Predictions of a model fitted to DFT for real and hypothetical materials

compound & symmetry & functional & estimated band gap [eV] \\
\hline
RuThSb & F-43m & ML-HSE06 & 0.79 \\
P2Te3 & P21/c & ML-HSE06 & 1.29 \\